Neural-network predictions for known or invented materials (not calculations)

Li2O2 (space group #189), chlorine replacing oxygen | ML-r2SCAN with HSE06 band edges (remark: further charges may be stable) | trap level Et − Ev (-/0) 1.9 eV
CaYIn2S4 (space group #10) | ML-r2SCAN+rVV10 | plasma energy ħω_p 2.3 eV
NbV3O10 (space group #7) | ML-r2SCAN+U+rVV10 | valence-band hole effective mass 4 mₑ
amorphous Co0.61Ta0.24B0.15 | ML-r2SCAN (remark: a learned potential made the glass; the modulus is about 15% above a fully relaxed glass's) | E-modulus 189 GPa